Within ML-r2SCAN, NNaOZr (Pca2₁, no. 29) is found to have an electron effective mass of 1.1 electron masses.
Within ML-r2SCAN+rVV10, In₉La₇S₅SeTe₁₄ (P-1, no. 2) is found to have an electron effective mass of 0.7 electron masses.
Within ML-r2SCAN+rVV10, Ga₄KO₈Rb₃ (P1, no. 1) is found to have an electron effective mass of 0.4 electron masses.
LiNb3VCl11 (P-1) was studied in ML-r2SCAN+U, where its electron effective mass equals 19 electron masses.